# Values estimated by a neural network for possibly hypothetical materials (not calculations)

We ran ML-r2SCAN on BaMgF4 (space group Pnma) (remark: without LO-TO splitting) and found that its highest-frequency Γ mode without LO–TO splitting is 551 cm-1.
We ran ML-HSE06 on Cd3InAsS3 (space group P3m1) and found that its predicted electronic band gap is 1.24 eV.
When O migration by the vacancy mechanism in NH4RbSO4 (space group Pnma) (charge: -2, path: the easiest) is calculated with ML-HSE06 on a learned potential's paths, the diffusion barrier is 0.62 eV.
When La2Sn3MoO9 (space group P4_2/m) is calculated with ML-r2SCANh, the static dielectric constant κ is 20.5.
We ran ML-r2SCAN on Na in Ir at 400 K and found that its GB segregation free energy is -1.01 eV.
When In3B8 (space group Fmmm) is calculated with ML-PBEsol, the predicted electronic band gap is 0.00 eV.
When the (112) surface of SrAuAl4 (space group Cmcm) is calculated with ML-r2SCAN, the workfunction is 3.76 eV.
When the ZnTi4H2O4(H2O)2 bilayer is calculated with ML-r2SCAN+rVV10 (remark: this method failed a lab check), the W_sep is 0.490 J/m2.
We ran ML-r2SCAN with HSE06 band edges on the point defect v_Po in KNaY2Po2Te2 (space group P1) (in the growth limit that most favours this defect) (remark: further charges may be stable) and found that its formation energy with the Fermi level at midgap is 0.99 eV.
When an AlGaP (Al content 31.25%)/AlAs heterostructure, strained to GaP (110) is calculated with ML-HSE06 + SOC (remark: this method failed a lab check), the Ec(AlAs) - Ec(Al0.3125Ga0.6875P) is -0.48 eV.
When MgTiN2 (space group I-42d) is calculated with ML-r2SCAN (remark: without LO-TO splitting), the highest-frequency Γ mode without LO–TO splitting is 759 cm-1.
When a SrZr0.5Sn0.5O3/KNbO3 heterostructure, strained to KTaO3 (001) is calculated with an ML model of a dielectric-dependent hybrid + SOC (remark: this method failed a lab check), the Ev(SrZr0.5Sn0.5O3) - Ev(KNbO3) is -0.64 eV.